Estimates, from a fitted model

# ML-estimated highest optical phonon frequency [wavenumbers]; ML-estimated bulk modulus [gigapascals]
La0.96Nd0.04MnO3.15 = 626 132
Br2Cd2NiO2 = 561 46.4
BaTm0.8Gd1.2Se4 = 212 55
CoO11P2Si2Tm2 = 1163 112
H9Li2Re = 1987 22.5
CdMn2O4 = 667 165
MgGeI6 = 249 13.5
Cs2PS3 (space group P2_1/c) = 610 14.9
Sn0.498Pb0.498O0.966I0.038 = 566 30.1
CrH4NOSe = 2837 27.6
B4O12Si3 = 1424 65
B4In3LaO12 (space group R32) = 1319 151
Ba2O6SbTa = 809 98
SnP2 = 392 52
Ca3CuO6Pt = 657 121
CsMgO9P3 = 1248 58
RbGaH4 = 1821 10.1
Cu0.0495Ca0.2805V2O5 = 1011 75
P2S6SnTl = 588 22.0
C2N2O2Se = 2410 9.8
V6TlSb4 = 296 81
AuEuSb2 = 144 50
Sm2ErMgO6 = 652 150
Ge0.7O2Ti0.3 = 899 177